Machine-learning estimates, not calculations

{"compound": "4H-silicon carbide", "space_group": "P6_3mc", "system": "germanium-oxygen pair (Ge(C)–O(i))", "method": "ML-predicted HSE06", "remark": "shallow levels aren't counted", "(+/0) thermodynamic transition level above the valence band edge [eV]": 0.78}